# Properties predicted by machine learning for real and hypothetical materials (not calculations)

When the interface of YScO₃ with La₀.₅Bi₀.₅ScO₃, strained to SrTiO₃ (001) is calculated with an ML model of a dielectric-dependent hybrid + spin-orbit coupling (remark: this method failed a lab check), the electron barrier from the first layer into the second is -2.2 eV. When Ti2Ga3 on CdSe(0001) is calculated with ML-r²SCAN with HSE06 band edges (remark: this method failed a lab check), the electron barrier is -0.5 eV. When the rhombohedral CCl₂₃Sb₃Sc₂Zn₃(11-23) surface in R3 (from the bulk band edges) is calculated with ML-r²SCAN+rVV10, the ionization potential is 7.5 eV. We ran ML-r2SCAN meta-GGA on the rhombohedral In₆Mg₂Sn(0001) surface in R-3m and found that its surface energy is 0.4 J/m². When monolayer MoSSe (S side down) on NbN(100) is calculated with ML-r²SCAN+rVV10 with HSE06 band edges (remark: this method failed a lab check), the electron barrier is 0.3 eV. When orthorhombic AsCsIn₂Sb in Pmm2 is calculated with ML-r²SCAN+rVV10, the shear modulus is 14 GPa. We ran ML-r2SCAN meta-GGA on cubic Bi₂Na in Fd-3m and found that its predicted band gap is 0.0 eV. We ran ML-r2SCAN meta-GGA on a-SiO₂ covered by PdSc (remark: a learned potential made the glass; this method failed a lab check) and found that its effective work function is 3.5 eV. We ran ML-r2SCAN meta-GGA on tetragonal In₄Rh₂Si in I4/mmm and found that its bulk modulus is 109 GPa. We ran ML-r2SCAN meta-GGA on orthorhombic Br₃Cu₃P₄S₃ in Pnma and found that its predicted band gap is 1.9 eV. We ran ML-PBEsol + spin-orbit coupling on tetragonal FeSi₃Th in I4mm and found that its resistivity at 300 K is 32 μΩ cm. We ran ML-r²SCAN+rVV10 on the (100) surface of RhInO3 in C2/m and found that its ionization potential is 4.8 eV. When the monoclinic Hf₂O₆Zr(102) surface in P2₁/c is calculated with ML-r2SCAN meta-GGA, the surface energy is 1.4 J/m². We ran ML-r²SCAN+rVV10 on tetragonal AmBr₄Cs₂ in I4/mmm and found that its hole mass is 6 m_e. We ran ML-RPBE on the hexagonal Al₄CuH₃O₈(10-10) surface in P-6m2 and found that its adsorption energy of C by RPBE is 4.6 eV. We ran ML-r²SCAN+rVV10 with HSE06 band edges on fluorite CaF₂ (110) on top of orthorhombic LaInO₃ (100) and found that its valence offset (film less substrate) is -3.1 eV. We ran ML-r²SCAN with HSE06's shift on amorphous Si49Mg40Hf11 oxide (remark: a learned potential made the glass; this method failed a lab check) and found that its predicted Tauc gap is 6.2 eV. We ran ML-r²SCAN+rVV10 on triclinic ClH₁₂N₃OV₁₉ in P-1 and found that its predicted band gap is 0.0 eV. We ran ML-r²SCAN+rVV10 with HSE06 band edges on tetragonal La₂Pd₂O₅ (110) on top of hexagonal BaAgP (0001) and found that its valence offset (film less substrate) is -2.2 eV. We ran ML-r²SCAN+U on a neutral O-site vacancy (V_O) in monoclinic KMn₃O₆ in C2/c (O-rich limit) and found that its defect formation energy is 2.6 eV. When a neutral Te vacancy in ErAgTe2 in P21/c (Te-rich) is calculated with ML-r²SCAN+rVV10, the defect formation energy is 2.4 eV. When the (010) surface of ZnAlAsS in Pca21 is calculated with an ML model of the study of adsorption in HSE06+D4 (starting from r²SCAN's structures), the adsorption energy of O by HSE06+D4 is 1.6 eV. We ran ML-r2SCAN meta-GGA on the (001) surface of Sr5PdP in P21/m and found that its work function is 2.6 eV. When LaGe on Ge (111) is calculated with ML-r²SCAN with HSE06 band edges (remark: this method failed a lab check), the electron barrier is 0.5 eV. When a Dy-site vacancy (V_Dy) in triclinic B₄Dy₂O₉ in P-1 is calculated with ML-HSE06 hybrid DFT (remark: further charges may be stable; 4f levels left out), the transition level above valence band (0/-1) is 1.4 eV. We ran ML-r²SCAN+rVV10 on the (10-2) surface of Si2TeSe3 in P21/c and found that its surface energy is 0.2 J/m². When amorphous Cu81Si19 is calculated with ML-r2SCAN meta-GGA (remark: a learned potential made the glass), the density is 7.9 g/cm³. When amorphous Ge₀.₈₄Ta₀.₁₆O₂.₀₈ is calculated with an ML model of a learned potential, the density is 3.8 g/cm³. We ran ML-r²SCAN+rVV10 on cubic AgBr (100) grown on Ba₂CdO₃ (001) (C2/c) (remark: this method failed a lab check) and found that its work of separation is 0.9 J/m². When cubic Au₂SmSn in Fm-3m is calculated with ML-r2SCAN meta-GGA, the bulk modulus is 97 GPa. We ran ML-r2SCAN meta-GGA on cubic Cu₄ErIr in F-43m and found that its plasma frequency is 3.4 eV. When the monoclinic Hf₃Ni₂O₈(111) surface in C2/m is calculated with ML-r²SCAN+U, the ionization potential is 6.5 eV.